Predictions of a model fitted to DFT for possibly hypothetical materials (not calculations):

Compound; Symmetry; Functional; Static dielectric constant ε0
CaFeOSe; Fmmm; ML-r2SCAN and HSE06; 12
Ba3Ca3P4O16; Pnma; ML-r2SCAN+U and HSE06; 10
Li2Nb2TeSe8O; R3; ML-r2SCAN meta-GGA; 16
MgBeSSe; R3m; ML-r2SCAN and r2SCAN+rVV10; 7
Si3P4; P42/m; ML-r2SCANh; 11
CaTcCl6; C2/m; ML-r2SCAN and r2SCAN+rVV10; 6.0
KVAgSbTe2O12; R3m; ML-r2SCAN+U, with HSE06's ε∞; 18
SrGa2Te4; Cccm; ML-r2SCAN meta-GGA; 12
BaCeF6; P42/nnm; ML-r2SCAN and HSE06; 12
CuV2(PO4)3; P-1; ML-r2SCAN+U and HSE06; 11
CaGeN2; P-1; ML-r2SCANh; 15
La2Ti2O5Se2; C2/m; ML-r2SCAN meta-GGA; 37
Rb2CaUTe4; P2/m; ML-r2SCAN and r2SCAN+rVV10; 11
NaMgGaF6; P-31c; ML-r2SCAN meta-GGA; 5.2
Sn2NbAsP6O24; R3; ML-r2SCAN meta-GGA; 9
In2SiO5; C2/c; ML-HSE06 hybrid DFT; 10
NbSeCl3; P2/c; ML-r2SCAN and r2SCAN+rVV10; 7
AgAlTi2O6; R-3; ML-r2SCANh; 18
Si2B6As; Ccce; ML-r2SCAN meta-GGA; 10
Y2Ta2O7F2; C2/m; ML-r2SCAN meta-GGA; 19
K6Mo2O7BrF3; P3m1; ML-r2SCAN meta-GGA; 6.1
KP2; Pna2_1; ML-r2SCAN meta-GGA; 9
V2In3Mo3F22; R3m; ML-r2SCAN+U and HSE06; 10
SrNb2O6; Pbcn; ML-HSE06 hybrid DFT; 17